Approximate values from a learned model:

| Compound | Functional | Remark | Work per unit area to separate the interface without relaxation [J/m^2] |
|---|---|---|---|
| a-Al2O3 covered by crystalline NbPt, with 4.5 O/nm² at the interface | ML-r2SCAN meta-GGA | a learned potential made the glass | 2.70 |
| a-ZrO2 covered by largely disordered NiLu, with 4.5 O/nm² at the interface | ML-r2SCAN meta-GGA | a learned potential made the glass | 4.52 |
| a-ZrO2 covered by Pt3Fe | ML-r2SCAN meta-GGA | a learned potential made the glass | 1.67 |
| a-HfSiO4 covered by crystalline Re, with 2 O/nm² at the interface | ML-r2SCAN meta-GGA | a learned potential made the glass | 1.02 |
| a-SiO2 covered by crystalline AuNb | ML-r2SCAN meta-GGA | a learned potential made the glass | 1.28 |
| a-Al2O3 covered by TcZr | ML-r2SCAN meta-GGA | a learned potential made the glass | 3.11 |
| a-ZrO2 covered by Ba3Ti | ML-r2SCAN meta-GGA | a learned potential made the glass | 3.17 |
| a-Al2O3 covered by crystalline Nb3TaN4 | ML-r2SCAN meta-GGA | a learned potential made the glass | 0.96 |
| a-ZrO2 covered by crystalline Hf3TiC4, with 2 O/nm² at the interface | ML-r2SCAN meta-GGA | a learned potential made the glass | 4.64 |
| a-Al2O3 covered by crystalline Y3Ag, with 4.5 O/nm² at the interface | ML-r2SCAN meta-GGA | a learned potential made the glass | 3.59 |
| a-Al2O3 covered by AuPt | ML-r2SCAN meta-GGA | a learned potential made the glass | 0.80 |
| a-HfSiO4 covered by LaPt | ML-r2SCAN meta-GGA | a learned potential made the glass | 1.97 |
| a-HfO2 covered by crystalline Nb3TiN4 | ML-r2SCAN meta-GGA | a learned potential made the glass | 1.95 |
| a-SiO2 covered by TiMo | ML-r2SCAN meta-GGA | a learned potential made the glass | 2.85 |
| Ni3Cd on amorphous Al2O3 | ML-r2SCAN meta-GGA | a learned potential made the glass | 0.86 |
| a-Al2O3 covered by largely disordered Ni3Hf | ML-r2SCAN meta-GGA | a learned potential made the glass | 3.39 |